# Predictions of a model fitted to DFT (not calculations)

| compound | symmetry | theory | result |
|---|---|---|---|
| monoclinic Mn₃Nb₄Si₂Ge | C2 | ML-r2SCAN | elastic constant (C12) 95 GPa |
| AuGeS | Amm2 | ML-r2SCAN | density 8.0 g/cm³ |